Task: estimate the ML model of the study of a defect (r²SCAN, against HSE06's band edges, with one trapped carrier's self-interaction removed) result for Si_Al in silver aluminum titanium oxide AgAlTi2O6 (space group R-3) (remark: further charges may be stable).
Answer: defect's formation energy in mid-gap, under the growth that favours it 1.55 eV

Q: What does an ML model of the study of a defect (r²SCAN, against HSE06's band edges, with one trapped carrier's self-interaction removed) give for Fe_Ba in B2BaSe6Si (space group P1) (remark: further charges may be stable)?
A: The defect's formation energy in mid-gap, under the growth that favours it is 1.77 eV.

Q: What does ML-r²SCAN+rVV10 with HSE06 band edges give for H_i in As3Cd2Ge2P (space group C2) (growth conditions giving the lowest defect formation energy) (remark: further charges may be stable)?
A: The formation energy with Fermi level in mid gap is 1.31 eV.

Task: estimate the ML-r²SCAN with HSE06 band edges result for Na_i in PtS (platinous sulfide) (space group P42/m) (growth conditions giving the lowest defect formation energy) (remark: further charges may be stable).
Answer: formation energy with Fermi level in mid gap 1.85 eV